# Properties predicted by machine learning for known or invented materials

C8H6AgN3 (P21/c)
functional: ML-r2SCAN+rVV10 shifted to the HSE06 gap
birefringence in the long-wavelength limit: 0.35

TlRbTeSe4 (Cm)
functional: ML-r2SCAN+rVV10 shifted to the HSE06 gap
birefringence in the long-wavelength limit: 0.60

Ga3TeCl7 (Cm)
functional: ML-r2SCAN shifted to the HSE06 gap + spin-orbit coupling
birefringence in the long-wavelength limit: 0.086

SnCu2F8 (C2/m)
functional: ML-r2SCAN shifted to the HSE06 gap
birefringence in the long-wavelength limit: 0.073

Pb2RbP5O15 (Pc)
functional: ML-r2SCAN shifted to the HSE06 gap
birefringence in the long-wavelength limit: 0.0135

CaCs2S2 (Ibam)
functional: ML-r2SCAN+rVV10 shifted to the HSE06 gap
birefringence in the long-wavelength limit: 0.037

HgAg2SiTeS3 (Cm)
functional: ML-r2SCAN shifted to the HSE06 gap
birefringence in the long-wavelength limit: 0.191

H10C24N5O4F19 (P1)
functional: ML-r2SCAN+rVV10 shifted to the HSE06 gap
birefringence in the long-wavelength limit: 0.32

Tl2RbIF2 (P21/m)
functional: ML-r2SCAN shifted to the HSE06 gap + spin-orbit coupling
birefringence in the long-wavelength limit: 0.134

PdTb2CaO5 (P4/mbm)
functional: ML-r2SCAN shifted to the HSE06 gap
birefringence in the long-wavelength limit: 0.080

Ba2PaScSb4 (P2/m)
functional: ML-r2SCAN+rVV10 shifted to the HSE06 gap
birefringence in the long-wavelength limit: 0.44

DyO2Na2Br (P21/m)
functional: ML-r2SCAN+rVV10 shifted to the HSE06 gap
birefringence in the long-wavelength limit: 0.036

MgI3 (C2)
functional: ML-r2SCAN+rVV10 shifted to the HSE06 gap
birefringence in the long-wavelength limit: 0.42

NbPO5 (niobium oxyphosphate) (C2/m)
functional: ML-r2SCAN+rVV10 shifted to the HSE06 gap
birefringence in the long-wavelength limit: 0.094

NiTlCs2ICl5 (Cmcm)
functional: ML-r2SCAN+rVV10 shifted to the HSE06 gap
birefringence in the long-wavelength limit: 0.51

PaDyBa2S6 (P21/c)
functional: ML-r2SCAN+rVV10 shifted to the HSE06 gap
birefringence in the long-wavelength limit: 0.0073

Na21MgAl7Hg3Te25 (C2/c)
functional: ML-r2SCAN+rVV10 shifted to the HSE06 gap
birefringence in the long-wavelength limit: 0.058

CsLa(CO3)2 (C2)
functional: ML-r2SCAN shifted to the HSE06 gap + spin-orbit coupling
birefringence in the long-wavelength limit: 0.096

IrMnSrO6 (P-1)
functional: ML-r2SCAN+U shifted to the HSE06 gap
birefringence in the long-wavelength limit: 0.44

Pb2ZnHfLuF13 (P-1)
functional: ML-r2SCAN shifted to the HSE06 gap
birefringence in the long-wavelength limit: 0.0161

Si8H7CdFO6 (P-1)
functional: ML-r2SCAN+rVV10 shifted to the HSE06 gap
birefringence in the long-wavelength limit: 0.135

ordered CdTe0.75S0.25 (Pm)
functional: ML-r2SCAN+rVV10 shifted to the HSE06 gap
birefringence in the long-wavelength limit: 0.0249

ReHfRbN4 (P21/m)
functional: ML-r2SCAN shifted to the HSE06 gap
birefringence in the long-wavelength limit: 0.226

BiCrNb8Mn2O24 (P1)
functional: ML-r2SCAN+U shifted to the HSE06 gap
birefringence in the long-wavelength limit: 0.080

BiAgBaCl6 (P-1)
functional: ML-r2SCAN+rVV10 shifted to the HSE06 gap
birefringence in the long-wavelength limit: 0.049

Li2HC2BrN4 (P21/m)
functional: ML-r2SCAN shifted to the HSE06 gap
birefringence in the long-wavelength limit: 0.36

PbSn7Sr8O24 (C2)
functional: ML-r2SCAN shifted to the HSE06 gap
birefringence in the long-wavelength limit: 0.0068

GaScSrO4 (P21/m)
functional: ML-r2SCAN shifted to the HSE06 gap
birefringence in the long-wavelength limit: 0.057

K4Zn11Ga2Sb2Se18 (I-42m)
functional: ML-r2SCAN+rVV10 shifted to the HSE06 gap
birefringence in the long-wavelength limit: 0.125

BeCuO2 (R-3m)
functional: ML-r2SCAN shifted to the HSE06 gap
birefringence in the long-wavelength limit: 0.31

MgF2 (magnesium fluoride) (Pbcn)
functional: ML-r2SCAN shifted to the HSE06 gap
birefringence in the long-wavelength limit: 0.0056

LiAg2NaCl8 (P2/m)
functional: ML-r2SCAN+U+rVV10 shifted to the HSE06 gap
birefringence in the long-wavelength limit: 0.73